compound & functional & interface energy [J/m²] \\
\hline
Zr3Co on α-Ga2O3(0001) & ML-r²SCAN & -4.74 \\